Estimates, from a fitted model

Columns: ML-estimated Young modulus [gigapascals]; ML-estimated polycrystalline bulk modulus [GPa]; ML-estimated volume per atom [Å^3]; ML-estimated Debye temperature θ_D [K]
ZrGa₆Fe₆ 185 139 13.93 409
C₃HfTiW 480 285 10.99 610
ErAsO₄ 160 144 12.83 440
Fe0.95Ru0.05 209 162 11.99 454
Ni4P3.5Sn8.5 114 96 19.19 281
Ca₇Ir₃ 54 49.2 27.0 216
Ce₂PbC 75 60 25.7 190
Ce₂B₂₉ (space group No. 8) 425 223 8.09 1012
Sb₃Ni 105 88 23.1 239
Ta₀.₉₈Fe₀.₀₂C 500 346 10.98 581
IrMo₂ 331 311 15.03 390
O₀.₃₅Pd₃.₆₅ 143 193 14.28 275
Sc₀.₃₈Yb₁.₆₂Si₂O₇ 192 154 12.30 514
K3FeF6 (space group P21/c) 43.3 37.6 16.29 325
Lu₃CoGe₂O₁₀ 167 167 12.13 410
Sn₀.₆₅Nb₀.₁₁V₀.₂₄C₀.₉₇N₀.₀₃ 161 113 14.53 375
Dy₂Yb₂Fe₂Ti₆O₂₁ 233 200 11.07 530
Ga₂Ir₂Se₇ 83 61 21.6 233
Cu2Ga0.04Ge0.96Se3 56 48.6 21.7 242
Mo0.0165Ta0.3135Fe0.335Al0.335 245 198 14.35 402
PZnHO₄ 54 43.6 11.88 365
YZr₄Zn₂ 107 86 21.7 282
Ca2LiFeSi2 (space group Cmce) 93 55 20.1 383
V₀.₂₁Pt₀.₇₉ 288 251 14.59 291
Mg₂.₉₉Y₀.₀₁P₂ 81 61 21.6 447
VNi₂Sb₄ 116 95 19.26 260
Pr₂Mn₆Fe₆Si₈C 243 145 13.37 504
Ti₀.₈₁Hf₀.₁₉Ge₂ 204 123 16.28 428
PrFe₅.₁₈Ga₆.₈₂ 156 113 14.97 358
HfTiNbVMoC5 458 267 10.81 681
Pb₄Ta₆N₁₂Te (space group No. 217) 176 153 14.48 302
GdRh3C0.44B0.56 183 185 14.34 314